Estimates for ideal, clean interfaces

When a CuAl2(101)/VB2(10-12) junction is calculated with estimated r²SCAN+rVV10, the work of separation is 3.3 J m-2. When a Cd(10-10)/CaF2(110) junction is calculated with estimated r²SCAN+rVV10 (remark: this method failed a lab check: work of separation), the work of separation is 0.4 J m-2. We ran estimated r²SCAN+rVV10 on I41/amd MoB(001) on Cmcm Nb2B3(111) and found that its work of separation is 4.1 J m-2. When P213 CoSi(110) on Fm-3m SrCl2(110) is calculated with estimated r²SCAN+rVV10 (remark: this method failed a lab check: work of separation), the work of separation is 0.37 J m-2. We ran estimated r²SCAN+rVV10 on Pm-3m TmTl(110) on Fm-3m CaS(100) (remark: this method failed a lab check: work of separation) and found that its work of separation is 0.79 J m-2. When Pt-terminated PtCoO2(0001) (delafossite type) with a Re(0001) overlayer is calculated with estimated r²SCAN+rVV10 (remark: this method has passed no lab check, and failed one on pairs that react), the work of separation is 6.42 J m-2. We ran estimated r²SCAN+rVV10 on Fm-3m SrS(100) on P42/m PdS(001) and found that its work of separation is 0.94 J m-2. When a Nb5Se4(100)/Pt2Si(112) junction is calculated with estimated r²SCAN+rVV10, the work of separation is 0.89 J m-2. We ran estimated r²SCAN+rVV10 on a Hf3Si2(110)/SrSb2O6(10-11) junction (remark: this method failed a lab check: work of separation) and found that its work of separation is 4.26 J m-2. When a BaMoO3(100)/NbC(100) junction is calculated with estimated r²SCAN+rVV10, the work of separation is 1.56 J m-2. When Pnma BaCl2(100) on F-43m BP(110) is calculated with estimated r²SCAN+rVV10, the work of separation is 0.67 J m-2. When Pm-3m Ti3AlC(110) on Pm-3m ThRh3(111) is calculated with estimated r²SCAN+rVV10, the work of separation is 4.46 J m-2. We ran estimated r²SCAN+rVV10 on a CdTe(110)/Mg2Si(110) junction and found that its work of separation is 1.3 J m-2. We ran estimated r²SCAN+rVV10 on a TaC(100)/tetragonal YSi2(001) junction and found that its work of separation is 1.43 J m-2. When Si-terminated Mo5Si3(110) (W5Si3 type) with a Mg(0001) overlayer is calculated with estimated r²SCAN+rVV10 (remark: this method has passed no lab check, and failed one on pairs that react), the work of separation is 1.75 J m-2. We ran estimated r²SCAN+rVV10 on Fm-3m ThN(100) on P4/nmm LaCuOS(001) (remark: this method failed a lab check: work of separation) and found that its work of separation is 2.06 J m-2. When a W5Si3(110)/TaSb2(10-1) junction is calculated with estimated r²SCAN+rVV10, the work of separation is 2.05 J m-2. We ran estimated r²SCAN+rVV10 on a Cu6Sn5(100)/B(11-20) junction (remark: this method failed a lab check: work of separation) and found that its work of separation is 2.6 J m-2. When an YB12(110)/IrO2(100) junction is calculated with estimated r²SCAN+rVV10, the work of separation is 4.32 J m-2. When a La10Si8O3(10-10)/BeO(11-20) junction is calculated with estimated r²SCAN+rVV10 (remark: this method failed a lab check: work of separation), the work of separation is 0.76 J m-2. We ran estimated r²SCAN+rVV10 on an YPt3(100)/IrO2(101) junction and found that its work of separation is 3 J m-2. When a NiSb(0001)/TaN(10-10) (P-62m) junction is calculated with estimated r²SCAN+rVV10, the work of separation is 3.82 J m-2. When TiN(001) on Ta2O5(110) (B-type pentoxide structure) is calculated with estimated r²SCAN+rVV10 (remark: this method failed a lab check: a work of adhesion's change between two substrates), the work of separation is 1.56 J m-2. We ran estimated r²SCAN+rVV10 on AlF3(01−12) (rhombohedral trifluoride type) with an Os(0001) overlayer (remark: this method failed a lab check: a work of adhesion's change between two substrates) and found that its work of separation is 0.46 J m-2. When a VIr3(100)/TiO2(110) (P42/mnm) junction is calculated with estimated r²SCAN+rVV10 (remark: this method failed a lab check: work of separation), the work of separation is 2.2 J m-2. We ran estimated r²SCAN+rVV10 on a Mo3Te4(10-11)/LuMg(110) junction and found that its work of separation is 1.91 J m-2. We ran estimated r²SCAN+rVV10 on an YGe(010)/ZrIr3(110) junction and found that its work of separation is 4.46 J m-2. When a Cr(110)/TiS3(001) junction is calculated with estimated r²SCAN+rVV10 (remark: this method failed a lab check: work of separation), the work of separation is 3.47 J m-2. When an AuZn(100)/AlGaN2(010) [wurtzite (10-10)] junction is calculated with estimated r²SCAN+rVV10 (remark: this method failed a lab check: work of separation), the work of separation is 2.36 J m-2. When an ErMg(100)/ScGe(111) junction is calculated with estimated r²SCAN+rVV10, the work of separation is 2.2 J m-2. We ran estimated r²SCAN+rVV10 on a PdAs2(100)/RuP2(101) junction (remark: this method failed a lab check: work of separation) and found that its work of separation is 2.65 J m-2. When P-3m1 SnSe2(0001) on Fmmm Rb2P3(111) is calculated with estimated r²SCAN+rVV10, the work of separation is 0.57 J m-2.